* HgTeS3 (P-1), Si on Hg's site: ML-r²SCAN with HSE06 band edges (remark: further charges may be stable) charge-state transition level (+/0) referenced to the VBM 1.22 eV
* Sr6CaZr(BO3)6 (R-3), Ho-on-Ca substitution: ML-HSE06 (remark: further charges may be stable; 4f levels left out) charge-state transition level (+/0) referenced to the VBM 4.88 eV
* Cu3VS4 (P-43m), Cl-on-S substitution: ML-HSE06 (remark: further charges may be stable) charge-state transition level (+/0) referenced to the VBM 0.43 eV
* TlPt2Se3 (P-3m1), N-on-Se substitution: ML-HSE06 (remark: further charges may be stable) charge-state transition level (+/0) referenced to the VBM 0.02 eV
* RhTe6Br3 (R-3c), Se on Br's site: ML-HSE06 (remark: further charges may be stable) charge-state transition level (+/0) referenced to the VBM 0.19 eV
* HfTiO4 (P-1), interstitial Hf: ML-DD-RSH-CAM (remark: further charges may be stable) charge-state transition level (+/0) referenced to the VBM 5.13 eV
* TbBi2O4Br (P4/mmm), interstitial H: ML-HSE06 (remark: further charges may be stable; 4f levels left out) charge-state transition level (+/0) referenced to the VBM 2.31 eV
* Dy3CrS6 (Pnnm), Zr-on-Dy substitution: ML-DD-RSH-CAM (remark: further charges may be stable; 4f levels left out) charge-state transition level (+/0) referenced to the VBM 1.32 eV
* CaGa2GeP4 (I-42m), Ga on the Ca site: ML-HSE06 (remark: further charges may be stable) charge-state transition level (+/0) referenced to the VBM 0.85 eV
* Cd5TeS4 (I-4m2), Pr on Cd's site: ML-HSE06 (remark: further charges may be stable; 4f levels left out) charge-state transition level (+/0) referenced to the VBM 1.33 eV
* Rb2Li4S3 (C2/m), vacancy on the S sublattice: ML-DD-RSH-CAM (remark: further charges may be stable) charge-state transition level (+/0) referenced to the VBM 3.45 eV
* P3N5 (C2/c), S-on-N substitution: ML-DD-RSH-CAM (remark: further charges may be stable) charge-state transition level (+/0) referenced to the VBM 3.62 eV